Estimates, from a fitted model

# ML-estimated v_T [km/sec]; ML-estimated modulus of compression [GPa]
TbMo6Se8 (terbium molybdenum selenide) = 2.28 80
Ni4Sn5.82Sb6.18 = 2.42 90
Cu0.33Ag0.67InTe2 = 1.63 37
Y2Ir = 1.65 79
Hf0.01Zr0.99N (hafnium zirconium nitride) = 4.72 230
CaAl8Pb4O17 (calcium aluminum lead oxide) = 2.77 65
Y3Al5S12 = 3.48 73
C8N4Cl3 = 1.59 7.4
Al3C (aluminum carbide) = 5.1 120
BaRh1.98As1.4In0.6 (space group I4/mmm, No. 139) = 2.21 72
MnBe2In2 = 2.82 90
IF = 1.25 12
Mn3S = 3.00 100
NaNi3C2 (sodium nickel carbide) = 3.08 100
ordered Cd0.75Mg0.25Te = 1.56 40
H3W9N13 = 3.42 290
ordered Si0.75Sn0.25Te = 1.75 30
Fe6Cr4MgBaSi7 = 3.88 140
Se0.15Ag2S0.85 = 1.20 61
Ti-Nb compound TiNb2 = 2.03 150
Mo5P1.49B1.51 = 3.73 280
K8Zn10.45Ba7.55Sb28 (potassium zinc barium antimonide) = 1.85 31
RbFe7Te9S2 = 1.78 33
Ca3Y1.8Dy0.2Ti3O12 = 4.48 160